{"formula": "erbium niobate", "sg": "#88", "xc": "ML-DFT (r2SCAN)", "bulk elastic modulus [GPa]": 157}